# Output of a DFT surrogate for known or invented materials

ML-r2SCAN+U run on barium gold oxide Ba4Au2O7 (P21/c) finished: B0 = 82 GPa
ML-r²SCAN run on titanium beryllium carbide Ti2BeC2 (P63/mmc) finished: estimated VBM–CBM gap = 0.00 eV